Output of a DFT surrogate for known or invented materials (not first-principles results):

ML-HSE06 with spin–orbit coupling run on HgxMg1−xSe (x = 0.0625)/ZnxCd1−xSe (x = 0.3125) on a (001) ZnTe substrate (remark: this method failed a lab check) finished: band offset VBM(Hg0.0625Mg0.9375Se) − VBM(Zn0.3125Cd0.6875Se) = -0.62 eV
ML-HSE06 with spin–orbit coupling run on In0.875Ga0.125As0.8125P0.1875/ZnxCd1−xSe (x = 0.625) on a (110) InP substrate (remark: this method failed a lab check) finished: band offset VBM(In0.875Ga0.125As0.8125P0.1875) − VBM(Zn0.625Cd0.375Se) = 0.91 eV